Estimated by a model fitted to DFT

| Formula | Functional | Remark | Work of separation W_sep [J/m^2] |
|---|---|---|---|
| P63/mmc TiSe(10-10) on P63/mmc Pt2Si3(0001) | ML-r²SCAN+rVV10 | - | 1.34 |
| Pm-3m TiRu (110) deposited on Fm-3m HfO2 (110) | ML-r²SCAN+rVV10 | this method failed a lab check: work of separation | 2.39 |
| P6/mmm TiB2 (0001) deposited on P63/mmc Mg (10-10) | ML-r²SCAN+rVV10 | - | 3.68 |
| Pnma CoB (001) deposited on P63/mcm Zr5Si3 (0001) | ML-r²SCAN+rVV10 | - | 4.2 |
| I-42d ZnGeP2 (110) deposited on Cmc21 HfGeTe4 (010) | ML-r²SCAN+rVV10 | - | 0.36 |
| Cmcm YBO3 (100) deposited on F-43m ScPtSb (110) | ML-r²SCAN+rVV10 | - | 1.65 |
| Fm-3m Ir (111) deposited on P63/mmc Ta4AlC3 (0001) | ML-r²SCAN+rVV10 | - | 6.25 |
| Fddd Ag2SeO4(001) on Immm RbO(001) | ML-r²SCAN+rVV10 | - | 0.5 |